Rough figures, taken from calculations and perturbed at random

Compound & Space group & Case & Theory & Remark & Result \\
\hline
monoclinic HfO2 & P21/c & C on O's site next to W on Hf's site & approximate HSE & C_O–W_Hf can rearrange into a lower defect & (0/1-) CTL above the VBM 4.29 eV \\
4H-silicon carbide & - & complex of a F substitutional on C and a P substitutional on Si & approximate HSE & - & (3+/2+) CTL above the VBM 0.03 eV \\